Properties predicted by machine learning.

interface of In$_{0.3125}$Ga$_{0.6875}$As$_{0.0625}$Sb$_{0.9375}$ with HgZnTe (Hg content 18.75%) on a (001) GaSb substrate | ML-HSE06 with spin–orbit coupling (remark: this method failed a lab check) | conduction band offset (Hg$_{0.1875}$Zn$_{0.8125}$Te relative to In$_{0.3125}$Ga$_{0.6875}$As$_{0.0625}$Sb$_{0.9375}$): 0.50 eV
interface of In$_{0.1875}$Al$_{0.3125}$Ga$_{0.5}$P with AlGaP (Al content 37.5%) on a (001) AlP substrate | ML-HSE06 with spin–orbit coupling (remark: this method failed a lab check) | conduction band offset (Al$_{0.375}$Ga$_{0.625}$P relative to In$_{0.1875}$Al$_{0.3125}$Ga$_{0.5}$P): -0.01 eV